# Surrogate-model predictions

Compound	Functional	Remark	Electron barrier [eV]
monolayer ZrSe2 on Hf(0001)	ML-r2SCAN+rVV10 with HSE06 band edges	this method failed a lab check	0.36